## Ba2YCu4S8 in Cmmm
ML-r2SCAN meta-GGA results
atomisation energy per atom including spin-orbit effects: 4.3 eV/atom

## potassium hexafluorotitanate(IV) in P$\bar{3}$m1, No. 164
ML-r2SCAN meta-GGA results
real part of the refractive index: 1.50

## Ta$_{3}$Nb$_{4}$Ir$_{6}$ in R$\bar{3}$m, No. 166
ML-r2SCAN meta-GGA results
root-mean-square Fermi velocity: 3.5 ×10⁵ m/s

## Ra$_{3}$P$_{6}$O$_{6}$N$_{8}$ in P$\bar{3}$, No. 147
ML-r2SCAN meta-GGA results
highest phonon frequency ω$_{max}$: 1274 cm⁻¹